Estimates, from a fitted model

Columns: ML-estimated incompressibility [gigapascals]; ML-estimated highest Raman-active frequency [cm-1]; ML-estimated heat conductivity [W/(m K)]; ML-estimated mean atomic volume [Å³/atom]
Co2.42Fe0.58O4, 202 673 8.7 9.75
Hg6Ge2O7, 58 718 1.36 17.14
MnYS2, 65 314 3.08 20.6
Co1.5Pt1.5S4 (Fd-3m), 117 388 8.2 16.14
Ti3Si7, 149 432 49.5 14.06
TbLu8Hf6TlTe26, 36.4 191 0.74 31.2
Er2Zr2O7, 171 786 1.89 12.96
GdCo0.8Ni2.2C0.35, 131 429 8.1 14.22